1. K6BaTlI9Cl4 (space group C2/c): ML-r²SCAN+rVV10 shifted to the HSE06 gap long-wavelength refractive index 2.1
2. triclinic ordered Cs0.5Na0.5VTeO5 (space group P-1): ML-r²SCAN shifted to the HSE06 gap long-wavelength refractive index 2.0
3. orthorhombic CsTlF4 (space group Pbcm): ML-r²SCAN shifted to the HSE06 gap long-wavelength refractive index 1.55
4. trigonal Ca3Al3NbSn2O14 (space group P321): ML-r²SCAN shifted to the HSE06 gap long-wavelength refractive index 1.8
5. MgZrBr6 (space group P1): ML-r²SCAN+rVV10 shifted to the HSE06 gap long-wavelength refractive index 2.0
6. CdSc2S4 thiospinel: ML-r²SCAN shifted to the HSE06 gap long-wavelength refractive index 2.5
7. BiInCa2Te5 (space group Cmc21): ML-r²SCAN+rVV10 shifted to the HSE06 gap long-wavelength refractive index 3.3
8. triclinic Tb4(Te4O10)(SO4)4 (space group P-1): ML-r²SCAN shifted to the HSE06 gap long-wavelength refractive index 1.8